Machine-learning estimates, not calculations

[ML-estimated HSE06] monoclinic ZrO2, complex of Y in place of one Zr atom and interstitial Li (remark: shallow levels aren't counted): transition level above valence band (+1/0) = 0.34 eV
[estimated HSE06] β-Si3N4, Mg on the Si site beside Fe substituting for Si (remark: shallow levels aren't counted): transition level above valence band (+1/0) = 0.2 eV
[ML-estimated HSE06] Hf0.5Zr0.5O2 in hafnia's polar orthorhombic form, with Hf and Zr in alternate (001) planes, 1NN complex of interstitial C with Li substituting for Zr (remark: shallow levels aren't counted): transition level above valence band (-2/-3) = 3.99 eV
[ML-estimated HSE06] zinc-blende InP (F-43m), Sn_In-Ta_In complex (remark: shallow levels aren't counted): energy of the +2/+1 transition above the valence band top = 0.89 eV